Values estimated by a neural network for possibly hypothetical materials (not first-principles results)

hexagonal BN(0001)/Ag₂BaS₂(101̄1) interface, coincidence cell 2 | ML-r²SCAN+rVV10 | interface dipole barrier: -0.42 eV